## BiSc3O6 [Pcca]
ML-r2SCAN+rVV10 results
electron density of states mass: 1.7 m_e

## Ca2SrYV4 [P2/m]
ML-r2SCAN+rVV10 results
least unscreened plasma energy over polarisations: 1.5 eV

## Ru6Rh5P [Immm]
ML-DFT (r2SCAN) results
interband ε2 (2 eV): 38

## Bi2La4O9 [Pbam]
ML-DFT (PBEsol) results
volume: 18 Å³ per atom